Machine-learning estimates, not calculations

Crystal  Method  Remark  Work of separation [J/m²]
film of TbAs(100) [Fm3̄m] on RuAl(110) [Pm3̄m]  estimated r²SCAN+rVV10  -  2.38
film of ZrNi₃(101̄0) [P6₃/mmc] on AgAlS₂(101) [I4̄2d]  estimated r²SCAN+rVV10  this method failed a lab check: work of separation  2.12
film of LaZn(110) [Pm3̄m] on Sr₃P₄(100) [Fdd2]  estimated r²SCAN+rVV10  this method failed a lab check: work of separation  1.47
film of Ti₂InN(0001) [P6₃/mmc] on MoTe₂(001) [P2₁/m]  estimated r²SCAN+rVV10  -  2.12
film of LaRh(010) [Cmcm] on Bi₂O₂S(021) [Pnnm]  estimated r²SCAN+rVV10  this method failed a lab check: work of separation  1.58
P63/mmc Zr(10-10) on Im-3m Mo(100)  estimated r²SCAN+rVV10  -  4.95
film of BaTe₃(100) [P4̄2₁m] on Y₆WO₁₂(112̄0) [R3̄]  estimated r²SCAN+rVV10  -  0.41
F-43m LiAlSi(110) on Fm-3m LiH(100)  estimated r²SCAN+rVV10  -  0.43
film of TiSb₂(112) [I4/mcm] on Ta₄AlC₃(0001) [P6₃/mmc]  estimated r²SCAN+rVV10  -  3.44
film of Tc(101̄1) [P6₃/mmc] on ZnSiN₂(010) [Pna2₁]  estimated r²SCAN+rVV10  this method failed a lab check: work of separation  3.04
Ca(001) on CaWO4(001) (scheelite structure)  estimated r²SCAN+rVV10  this method failed a lab check: a work of adhesion's change between two substrates  1.27
P63/mmc Os(10-10) on Pnma CaSnO3(010)  estimated r²SCAN+rVV10  this method failed a lab check: work of separation  2.23
film of KF(100) [Fm3̄m] on Nb₂Se₉(001) [P1̄]  estimated r²SCAN+rVV10  -  0.17
film of Au(110) [Fm3̄m] on RbMnF₃(100) [Pm3̄m]  estimated r²SCAN+rVV10  this method failed a lab check: work of separation  0.68
film of NbB₂(112̄0) [P6/mmm] on BiInO₃(100) [Pna2₁]  estimated r²SCAN+rVV10  this method failed a lab check: work of separation  2.27
film of Co₂AlSi₂(0001) [P3̄m1] on CoGa(111) [Pm3̄m]  estimated r²SCAN+rVV10  -  5.34
P63mc MoN(11-20) on F-43m AlP(110)  estimated r²SCAN+rVV10  this method failed a lab check: work of separation  1.99
film of TiC(100) [Fm3̄m] on YInO₃(101̄0) [P6₃cm]  estimated r²SCAN+rVV10  this method failed a lab check: work of separation  1.16
GeO₂(101) (rutile structure) with a Pt₃Sn(111) overlayer  estimated r²SCAN+rVV10  this method failed a lab check: a work of adhesion's change between two substrates  1.37
I-42d ZnSiAs2(101) on F-43m ZnSe(110)  estimated r²SCAN+rVV10  -  0.62
film of TaRu(111) [P4/mmm] on Ta₃B₂(111) [P4/mbm]  estimated r²SCAN+rVV10  -  4.8
Pnma BaBr2(101) on P21/c HfO2(10-1)  estimated r²SCAN+rVV10  -  0.75
film of Mo₂B(101) [I4/mcm] on ScB₂(101̄1) [P6/mmm]  estimated r²SCAN+rVV10  -  4.34
film of CuAl(001) [C2/m] on MnPt(001) [P4/mmm]  estimated r²SCAN+rVV10  -  3.67
film of Cs(100) [Im3̄m] on CuCrO₂(011̄2) [R3̄m]  estimated r²SCAN+rVV10  this method failed a lab check: work of separation  0.78
film of YB₆(111) [Pm3̄m] on TmIn₃(111) [Pm3̄m]  estimated r²SCAN+rVV10  -  1.55
B-terminated YB₂(0001) (aluminium diboride structure) with a Sb(0001) overlayer  estimated r²SCAN+rVV10  this method has passed no lab check, and failed one on pairs that react  1.53
film of SiC₂N₄(100) [Pn3̄m] on SrCaSi(100) [Pnma]  estimated r²SCAN+rVV10  -  1.62
film of AlTi₄N₃(0001) [P6₃/mmc] on Bi₂Se₃(0001) [R3̄m]  estimated r²SCAN+rVV10  this method failed a lab check: work of separation  3.08
film of Nb₂GaC(0001) [P6₃/mmc] on Sr(0001) [P6₃/mmc]  estimated r²SCAN+rVV10  -  2.06
LaGaO₃(120) (orthorhombic perovskite structure) with a Ca(001) overlayer  estimated r²SCAN+rVV10  this method failed a lab check: a work of adhesion's change between two substrates  1.79
film of Pt₂Ge₃(201) [Pnma] on HgCdO₂(111̄) [C2/m]  estimated r²SCAN+rVV10  this method failed a lab check: work of separation  1.46